- C26H31NO3 (#119): ML-r²SCAN, without spin-orbit coupling, over all directions electron effective mass 7.5 electron masses
- As2 Ba1 O5 Zn1 (#63): ML-r²SCAN electron effective mass 1.04 electron masses
- Ca1 F6 Mo1 (#148): ML-r²SCAN+U electron effective mass 19.2 electron masses
- RbPr(SO4)2 (Pnna): ML-r²SCAN electron effective mass 4.1 electron masses
- In5 Se8 Tl3 (#89): ML-r²SCAN electron effective mass 0.36 electron masses
- F2 In2 Ni3 O5 (#139): ML-r²SCAN, without spin-orbit coupling, over all directions electron effective mass 0.33 electron masses
- In1 P1 Rb1 S4 (#187): ML-r²SCAN+rVV10 electron effective mass 0.62 electron masses
- ZnGaSnAs3 (Cm): ML-r²SCAN+rVV10 electron effective mass 0.055 electron masses
- Al1 Bi15 O56 Zr16 (#166): ML-r²SCAN electron effective mass 0.82 electron masses
- La2CaVO6 (P21/m): ML-r²SCAN+U electron effective mass 3.6 electron masses
- Np6Si6Te4O9 (Ia-3): ML-r²SCAN electron effective mass 3.5 electron masses
- C6 Co1 Cs2 K1 N6 (#14): ML-HSE06+SOC electron effective mass 31 electron masses
- Al2 I8 Mg1 (#12): ML-r²SCAN+rVV10 electron effective mass 0.75 electron masses
- C8H24InAlSi2 (#2): ML-r²SCAN+rVV10 electron effective mass 0.97 electron masses
- Ga1 Ni1 O3 (#73): ML-r²SCAN+U electron effective mass 1.93 electron masses
- NpPaNi4Bi2S12 (Pnma): ML-r²SCAN electron effective mass 3.8 electron masses
- C3H4KN3OS3 (#2): ML-r²SCAN+rVV10 electron effective mass 2.53 electron masses
- Co1 N4 Ta1 Zn3 (#2): ML-r²SCAN electron effective mass 1.14 electron masses
- Br6 Pu1 Rb2 (#2): ML-r²SCAN+rVV10 electron effective mass 14.5 electron masses
- I1 N1 Zn2 (#33): ML-r²SCAN electron effective mass 0.216 electron masses
- C10H7NO2 (#2): ML-r²SCAN+rVV10 electron effective mass 5.5 electron masses
- Na4 Rh3 S8 V1 (#166): ML-r²SCAN electron effective mass 1.98 electron masses
- H12 Rh4 Sb2 Si20 (#14): ML-r²SCAN+rVV10 electron effective mass 0.64 electron masses
- Ba6 Pd1 S1 Se4 (#12): ML-r²SCAN+rVV10 electron effective mass 1.10 electron masses